Crystal & Symmetry & Functional & Imaginary part of the dielectric constant due to interband transitions at 1 eV \\
\hline
Ba$_4$Mn$_{11}$GaGe$_3$Pb$_8$ & Pm, no. 6 & ML-r2SCAN & 22.6 \\
Y$_2$IrPt$_3$Si$_4$ & P4mm, no. 99 & ML-r2SCAN & 27.7 \\
Sr$_3$LaAl$_{12}$Ag$_{12}$ & P$\bar{3}$m1, no. 164 & ML-r2SCAN & 37.4 \\
AuGeSe & Pca21 & ML-r2SCAN & 18.9 \\